1. AsMgPSi (space group I2_12_12_1), interstitial H: an ML model of the study of a defect (r2SCAN, against HSE06's band edges) (remark: further charges may be stable) ΔEf of the defect at midgap under optimal growth conditions for its formation 1.4 eV
2. CuHf3Mn2 (space group P4/mmm): ML-r2SCAN meta-GGA ΔEf -0.1 eV/atom
3. AgAsK2 (space group P-31m), substitutional Si on the As site: ML-r2SCAN+rVV10 with HSE06 band edges (remark: further charges may be stable) (0/1−) CTL above the VBM 1.1 eV
4. N5Nb2Ta (space group Cmcm), (111) surface plane: ML-r2SCAN meta-GGA E_vac − E_VBM 5.8 eV
5. amorphous arsenic-antimony-sulfur (28 at.% As, 26 at.% Sb and 46 at.% S): ML-HSE06 hybrid DFT (remark: a learned potential made the glass) predicted band gap excluding tail states 2.1 eV
6. Pd (space group Fm-3m), dilute V solute: ML-r2SCAN meta-GGA enthalpy of solution from the pure element -1.5 eV
7. EuErCdH12IrRu (space group P-1): ML-r2SCAN meta-GGA ΔEf -0.4 eV/atom
8. GaGe3Sr3 (space group Imm2), (010) surface plane: ML-r2SCAN meta-GGA r²SCAN adsorption energy of H -0.3 eV
9. Al4As4CoS (space group R3m), pair of Al_Co and Co_Al antisite defects, charge: 0: ML-r2SCAN meta-GGA energy cost of swapping two nearby atoms 0.5 eV
10. AuBi2Te5 (space group P3m1): ML-r2SCAN+rVV10 shear elastic modulus 13 GPa
11. CaNb6O18Y6 (space group R-3), (10-11) surface plane, from the bulk band edges: ML-HSE06 hybrid DFT E_vac − E_VBM 3.7 eV
12. La3TaO7 (space group Pc): ML-r2SCAN meta-GGA mean linear CTE at 300 K 7 10⁻⁶/K